Machine-learning estimates, not calculations

Compound; Functional; Remark; Work of separation [J/m²]
P-6m2 MoC(10-10) on F-43m CuI(110); ML-r²SCAN+rVV10; this method failed a lab check: work of separation; 1.12
cubic rhodium silicide (110)/tetragonal CoPt (100); ML-r²SCAN+rVV10; -; 4.22
L12 trinickel silicide (110)/hexagonal niobium disilicide (10-10); ML-r²SCAN+rVV10; -; 5.07
Im-3m Cr(100) on I4/mmm Bi2O2Te(103); ML-r²SCAN+rVV10; this method failed a lab check: work of separation; 2.16
copper (111)/cubic perovskite-structured potassium magnesium fluoride (110); ML-r²SCAN+rVV10; this method failed a lab check: a work of adhesion's change between two substrates; 0.49
fcc copper (111)/cubic HfRu (111); ML-r²SCAN+rVV10; -; 3.67
Ag(001) on Mo-ended MoB2(0001) (rhombohedral MoB2 structure); ML-r²SCAN+rVV10; this method has passed no lab check, and failed one on pairs that react; 2.94
hexagonal tantalum diboride (10-11)/tetragonal Y2BiO2 (101); ML-r²SCAN+rVV10; -; 1.35